ML-r2SCAN predicts that CaIn2Ni6Pt5Au3 (P-3m1) has an estimated band gap of 0.00 eV.
ML-r2SCAN gives Zr3TiNbBeB9 (P3m1) an estimated band gap of 0.00 eV.